Values estimated by a neural network (not calculations):

Bi3SbTe6 [P21/m], H_i center; an ML model of the study of a defect (r2SCAN+rVV10, against HSE06's band edges) (remark: further charges may be stable); defect formation energy at mid-gap under the most favorable growth conditions 1.28 eV
AgCuHgSiS4 [I-4], Ni on Cu's site, in the growth that favours it most; ML-r2SCAN with HSE06 band edges (remark: further charges may be stable); formation energy (E_F = E_g/2) 0.42 eV
CaHf(BO3)2 [R-3c], O vacancy; an ML model of the study of a defect (r2SCAN, against HSE06's band edges) (remark: further charges may be stable); defect formation energy at mid-gap under the most favorable growth conditions 1.80 eV
Sc2S3 [Fddd], Ba_Sc center, optimal growth conditions for forming the defect; ML-r2SCAN with HSE06 band edges (remark: further charges may be stable); formation energy (E_F = E_g/2) 2.38 eV
ZnBaF4 [Cmc21], Cu_Zn center, optimal growth conditions for forming the defect; ML-r2SCAN with HSE06 band edges (remark: further charges may be stable); formation energy (E_F = E_g/2) -0.13 eV
Al4C3 [R-3m], La on Al's site, in the growth that favours it most; ML-r2SCAN with HSE06 band edges (remark: further charges may be stable); formation energy (E_F = E_g/2) 3.24 eV
La3YSe6 [R-3], Se on Y's site, in the growth that favours it most; ML-r2SCAN+rVV10 with HSE06 band edges (remark: further charges may be stable); formation energy (E_F = E_g/2) 1.45 eV
LaZn3As3 [R-3], Zn vacancy, in the growth that favours it most; ML-r2SCAN+rVV10 with HSE06 band edges (remark: further charges may be stable); formation energy (E_F = E_g/2) 0.31 eV
B2GeO4F2 [P-6c2], B_Ge center, optimal growth conditions for forming the defect; ML-r2SCAN with HSE06 band edges (remark: further charges may be stable); formation energy (E_F = E_g/2) 1.44 eV
ZnNi2GeS4 [Pc], Zn_Ni center, optimal growth conditions for forming the defect; ML-r2SCAN with HSE06 band edges (remark: further charges may be stable); formation energy (E_F = E_g/2) 0.24 eV
Ca3BN3 [P4/mmm], Fe_Ca center, optimal growth conditions for forming the defect; ML-r2SCAN with HSE06 band edges (remark: further charges may be stable); formation energy (E_F = E_g/2) 1.98 eV
CsAgSiTe3 [Pnma], interstitial Te, in the growth that favours it most; ML-r2SCAN+rVV10 with HSE06 band edges (remark: further charges may be stable); formation energy (E_F = E_g/2) 1.03 eV
Ag2InAl3Sb2S4 [I-4m2], Cd_Ag center, optimal growth conditions for forming the defect; ML-r2SCAN+rVV10 with HSE06 band edges (remark: further charges may be stable); formation energy (E_F = E_g/2) 0.24 eV
Bi4Si3O12 [I-43d], Si on Bi's site, in the growth that favours it most; ML-r2SCAN with HSE06 band edges (remark: further charges may be stable); formation energy (E_F = E_g/2) 2.85 eV
Zn2SiO4 phase II, Fe_Si center; an ML model of the study of a defect (r2SCAN, against HSE06's band edges) (remark: further charges may be stable); defect formation energy at mid-gap under the most favorable growth conditions 1.45 eV
ZnCa2O3 [Cmc21], Al_Zn center, optimal growth conditions for forming the defect; ML-r2SCAN with HSE06 band edges (remark: further charges may be stable); formation energy (E_F = E_g/2) -0.80 eV